Values estimated by a neural network for materials that may not exist:

crystal & theory & remark & modulus of elasticity [GPa] \\
\hline
amorphous In53Sn33Ga14 oxide & ML-r²SCAN+rVV10 & a learned potential made the glass & 116 \\
a-Ge$_9$As$_{15}$Se$_{76}$ (at.%) & ML-r²SCAN+rVV10 & a learned potential made the glass & 13.2 \\
a-TiO$_2$–Ga$_2$O$_3$–GeO$_2$ (77.1 mol% TiO$_2$, 11.7 mol% Ga$_2$O$_3$, 11.2 mol% GeO$_2$) & ML-r²SCAN+rVV10 & a learned potential made the glass & 113 \\
amorphous Te60Nb40 oxide & ML-r²SCAN+rVV10 & a learned potential made the glass & 55 \\
a-Hf$_{31}$Ge$_{42}$As$_{21}$Sb$_6$ (at.%) & ML-r²SCAN+rVV10 & a learned potential made the glass & 81 \\
a-La$_2$O$_3$–Na$_2$O (60 mol% La$_2$O$_3$, 40 mol% Na$_2$O) & ML-r²SCAN+rVV10 & a learned potential made the glass & 58 \\
a-Si$_{10}$As$_{53}$Sb$_{25}$Se$_{12}$ (at.%) & ML-r²SCAN+rVV10 & a learned potential made the glass & 30.7 \\
a-La$_2$O$_3$–HfO$_2$–TiO$_2$ (41.8 mol% La$_2$O$_3$, 45.4 mol% HfO$_2$, 12.8 mol% TiO$_2$) & ML-r²SCAN+rVV10 & a learned potential made the glass & 97 \\
a-Nb$_2$O$_5$–Y$_2$O$_3$ (77 mol% Nb$_2$O$_5$, 23 mol% Y$_2$O$_3$) & ML-r²SCAN+rVV10 & a learned potential made the glass & 78 \\
a-Ta$_{13}$Si$_{13}$N$_{74}$ (at.%) & ML-DFT (r2SCAN) & a learned potential made the glass; the modulus is about 15% above a fully relaxed glass's & 118 \\
a-B$_2$O$_3$–CaO–SiO$_2$ (30.7 mol% B$_2$O$_3$, 44.4 mol% CaO, 24.8 mol% SiO$_2$) & ML-r²SCAN+rVV10 & a learned potential made the glass & 61 \\
a-Si$_{0.67}$Mg$_{0.33}$O$_{1.11}$N$_{0.37}$ & ML-r²SCAN+rVV10 & a learned potential made the glass & 119 \\
a-HfO$_2$–SnO$_2$ (51 mol% HfO$_2$, 49 mol% SnO$_2$) & ML-r²SCAN+rVV10 & a learned potential made the glass & 138 \\
a-TiO$_2$–La$_2$O$_3$–Al$_2$O$_3$ (93 mol% TiO$_2$, 4.8 mol% La$_2$O$_3$, 2.1 mol% Al$_2$O$_3$) & ML-r²SCAN+rVV10 & a learned potential made the glass & 120 \\
amorphous Ta42Zr36Ge22 oxide & ML-r²SCAN+rVV10 & a learned potential made the glass & 97 \\
amorphous Lu73Bi27 oxynitride with 13% N & ML-r²SCAN+rVV10 & a learned potential made the glass & 89 \\
amorphous Te53Se47 & ML-r²SCAN+rVV10 & a learned potential made the glass & 16.6 \\
a-Si$_{51}$Sb$_{16}$Se$_{33}$ (at.%) & ML-r²SCAN+rVV10 & a learned potential made the glass & 42.2 \\
a-B$_2$O$_3$–La$_2$O$_3$ (50 mol% B$_2$O$_3$, 50 mol% La$_2$O$_3$) & ML-r²SCAN+rVV10 & a learned potential made the glass & 72 \\
amorphous Ti52Mg26Sc22 oxide & ML-r²SCAN+rVV10 & a learned potential made the glass & 126 \\
a-Al$_{0.52}$Hf$_{0.34}$Si$_{0.14}$O$_{1.54}$N$_{0.13}$ & ML-r²SCAN+rVV10 & a learned potential made the glass & 145 \\
a-Nb$_{42}$N$_{41}$H$_{17}$ (at.%, ρ = 2.402 g/cm³) & ML-r²SCAN+rVV10 & a learned potential made the glass & 203 \\
a-HfO$_2$–GeO$_2$ (68 mol% HfO$_2$, 32 mol% GeO$_2$) & ML-r²SCAN+rVV10 & a learned potential made the glass & 120 \\
Zr$_{68}$Ir$_{20}$Ti$_{12}$ metallic glass (at.%) & ML-DFT (r2SCAN) & a learned potential made the glass; the modulus is about 15% above a fully relaxed glass's & 80 \\